Te₀.₆₁Hf₀.₃₆B₀.₀₃O₁.₉₈₅ glass / ML-r2SCAN (remark: a learned potential made the glass) / static k value 16.7
tetragonal AsBaBiNi [P4/nmm] / ML-r2SCAN+rVV10 / formation energy per atom -0.70 eV/atom
tetragonal As₃HfO₁₆Sc₃Si [P4̄m2] / ML-r2SCAN / formation energy per atom -2.68 eV/atom
Ca3Cd on amorphous HfSiO4 / ML-r2SCAN (remark: a learned potential made the glass; this method failed a lab check) / effective metal work function 3.65 eV
tetragonal Ag₂BiPd₁₀SnTa₂ [P4/mmm] / ML-r2SCAN / modulus of elasticity in shear 45.8 GPa
AgZn3ScS5 [P3m1] / ML-r2SCAN+rVV10 / predicted VBM–CBM gap 1.32 eV
amorphous Al₀.₈Sc₀.₂O₀.₉₁N₀.₃₉/4H-SiC insulator-semiconductor interface / ML-r2SCAN with hybrid band edges (remark: a learned potential made the glass; this method failed a lab check) / ΔEc (Al₀.₈Sc₀.₂O₀.₉₁N₀.₃₉ relative to 4H-SiC) 0.74 eV
cubic Cl₆FrPtRb (111) [Fm3̄m], from the bulk band edges / ML-HSE06 / IP 7.37 eV